ML estimates for known or invented materials.

We ran ML-HSE06 hybrid DFT on the (110) surface of MgFeO2 (P-42_1m, #113) (from the bulk band edges) and found that its VBM depth below vacuum is 4.88 eV.
We ran ML-r2SCAN meta-GGA on the (100) surface of ordered Ga0.75In0.25P (P-43m, #215) (from the bulk band edges) and found that its VBM depth below vacuum is 5.08 eV.
When the (111) surface of WSb2O6 (P-1, #2) (from the bulk band edges) is calculated with ML-r2SCAN meta-GGA, the VBM depth below vacuum is 6.79 eV.
When the (311) surface of Tm2TiO5 (Cmcm, #63) (from the bulk band edges) is calculated with ML-HSE06 hybrid DFT (remark: 4f levels left out), the VBM depth below vacuum is 7.05 eV.
When the (101) surface of Cs2HgO2 (I4/mmm, #139) (from the bulk band edges) is calculated with ML-r2SCAN meta-GGA, the VBM depth below vacuum is 3.11 eV.
We ran ML-HSE06 hybrid DFT on the (010) surface of Cd3SeS2 (Cc, #9) (from the bulk band edges) and found that its VBM depth below vacuum is 6.53 eV.
We ran ML-HSE06 hybrid DFT on the (102) surface of K2CaMgSb2 (P-4m2, #115) (from the bulk band edges) and found that its VBM depth below vacuum is 3.72 eV.
When the (011) surface of SrGa2Te4 (Cccm, #66) (from the bulk band edges) is calculated with ML-r2SCAN+rVV10, the VBM depth below vacuum is 5.62 eV.
We ran ML-HSE06 hybrid DFT on the (100) surface of RhF5 (C2/c, #15) (from the bulk band edges) and found that its VBM depth below vacuum is 10.32 eV.
When the (100) surface of Ba4Li2O7 (P2_1/c, #14) (from the bulk band edges) is calculated with ML-HSE06 hybrid DFT, the VBM depth below vacuum is 3.67 eV.
When the (001) surface of PbFe2(PO4)2(OH)2 (C2/m, #12) (from the bulk band edges) is calculated with ML-r2SCAN+U, the VBM depth below vacuum is 7.17 eV.
When the (110) surface of Rb2V4O9 (P4_2/m, #84) (from the bulk band edges) is calculated with ML-HSE06 hybrid DFT, the VBM depth below vacuum is 5.41 eV.
When the (11-23) surface of Al7InTe9S3 (R-3m, #166) (from the bulk band edges) is calculated with ML-HSE06 hybrid DFT, the VBM depth below vacuum is 6.19 eV.
We ran ML-HSE06 hybrid DFT on the (001) surface of Cs3InF6 (Fddd, #70) (from the bulk band edges) and found that its VBM depth below vacuum is 7.94 eV.
When the (111) surface of Cd2SiO4 (Fddd) (from the bulk band edges) is calculated with ML-r2SCAN meta-GGA, the VBM depth below vacuum is 5.58 eV.
We ran ML-HSE06 hybrid DFT on the (111) surface of ScAl3O6 (Pbcn, #60) (from the bulk band edges) and found that its VBM depth below vacuum is 7.91 eV.
When the (11-1) surface of MnMoP4O12 (C2/m, #12) (from the bulk band edges) is calculated with ML-r2SCAN meta-GGA, the VBM depth below vacuum is 7.05 eV.
When the (100) surface of double perovskite Gd2MgTiO6 (from the bulk band edges) is calculated with ML-r2SCAN meta-GGA, the VBM depth below vacuum is 6.56 eV.
We ran ML-r2SCAN meta-GGA on the (100) surface of CuAs2 (P2_1/c, #14) (from the bulk band edges) and found that its VBM depth below vacuum is 4.29 eV.
We ran ML-HSE06 hybrid DFT on the (110) surface of CaZrGeO5 (P-1, #2) (from the bulk band edges) and found that its VBM depth below vacuum is 8.22 eV.
When the (20-1) surface of Rb4CuAgP2 (C2/m, #12) (from the bulk band edges) is calculated with ML-HSE06 hybrid DFT, the VBM depth below vacuum is 2.08 eV.
When the (310) surface of Cs2KScF6 (I4/m) (from the bulk band edges) is calculated with ML-r2SCAN meta-GGA, the VBM depth below vacuum is 8.00 eV.
We ran ML-HSE06 hybrid DFT on the (210) surface of Y4Zr3N8 (P4_132, #213) (from the bulk band edges) and found that its VBM depth below vacuum is 3.91 eV.
We ran ML-HSE06 hybrid DFT on the (10-10) surface of Li2SiF6 (P321) (from the bulk band edges) and found that its VBM depth below vacuum is 10.75 eV.
When the (001) surface of Sr2MoS4 (Fddd, #70) (from the bulk band edges) is calculated with ML-HSE06 hybrid DFT, the VBM depth below vacuum is 5.16 eV.
When the (211) surface of Ba3Gd2BeB2O15 (P-42_1m, #113) (from the bulk band edges) is calculated with ML-HSE06 hybrid DFT, the VBM depth below vacuum is 5.93 eV.
When the (010) surface of Sn6Hg3Te2Se3S4 (P-1, #2) (from the bulk band edges) is calculated with ML-HSE06 hybrid DFT, the VBM depth below vacuum is 5.02 eV.
We ran ML-r2SCAN meta-GGA on the (100) surface of Fr3NpF7 (P4_2/ncm, #138) (from the bulk band edges) and found that its VBM depth below vacuum is 4.41 eV.
When the (01-18) surface of MgCaO2 (R-3m, #166) (from the bulk band edges) is calculated with ML-r2SCAN meta-GGA, the VBM depth below vacuum is 4.57 eV.
When the (010) surface of GdTaO4 (Cmc2_1, #36) (from the bulk band edges) is calculated with ML-HSE06 hybrid DFT, the VBM depth below vacuum is 7.95 eV.
We ran ML-r2SCAN meta-GGA on the (31-42) surface of Li3AsP2F18 (R32, #155) (from the bulk band edges) and found that its VBM depth below vacuum is 10.15 eV.
When the (11-2) surface of As2Te3 (C2/m, #12) (from the bulk band edges) is calculated with ML-r2SCAN+rVV10, the VBM depth below vacuum is 4.93 eV.